Values estimated by a neural network for known or invented materials:

NiO2 (R-3m, rhombohedral), Ni diffusion via vacancies, ion charge: 2, path: the easiest by ML-HSE06 on a learned potential's paths -> migration barrier Em 2.31 eV
Zn3Ga2O6 (I4/mmm), O migration by the interstitial mechanism, charge: -2, path: the easiest by ML-r2SCAN on a learned potential's paths -> migration barrier Em 0.86 eV
NbO4Sc (Pbcn, orthorhombic), O diffusion via vacancies, ion charge: -2, path: the easiest by ML-r2SCAN on a learned potential's paths -> migration barrier Em 0.97 eV
Ga9Li3P6Se8Y (Cmm2, orthorhombic), migration of the Se interstitial, path: the easiest by ML-r2SCAN+rVV10 on a learned potential's paths -> migration barrier Em 0.58 eV
AsCo3 (Pmmn, orthorhombic), Co diffusion via vacancies, path: the easiest by ML-r2SCAN on a learned potential's paths -> migration barrier Em 1.12 eV
Mg2O4Zr (P4122, tetragonal), migration of the Mg interstitial, ion charge: 2, path: the easiest by ML-HSE06 on a learned potential's paths -> migration barrier Em 0.65 eV
ordered Ba0.5Sr1.5Mg0.25Cd0.75As2 (Pm, monoclinic), Mg diffusion via vacancies, ion charge: 3, path: the easiest by ML-HSE06 on a learned potential's paths -> migration barrier Em 1.59 eV
MgCoP2O7 (P-1), Co migration by the vacancy mechanism, charge: 2, path: the easiest by ML-r2SCAN+U on a learned potential's paths -> migration barrier Em 1.44 eV
Mg3O12SrZr4 (I4mm, tetragonal), Mg diffusion via vacancies, ion charge: 2, path: the easiest by ML-r2SCAN on a learned potential's paths -> migration barrier Em 2.14 eV
K3NaNb4O8F8 (Pm), F migration by the vacancy mechanism, charge: -1, path: the easiest by ML-r2SCAN on a learned potential's paths -> migration barrier Em 0.64 eV
Ga7LaP8 (F-43m, cubic), migration of the La interstitial, ion charge: 3, path: the easiest by ML-r2SCAN on a learned potential's paths -> migration barrier Em 1.26 eV
SmIr2Si2 (I4/mmm), Ir migration by the interstitial mechanism, path: the easiest by ML-r2SCAN on a learned potential's paths -> migration barrier Em 1.60 eV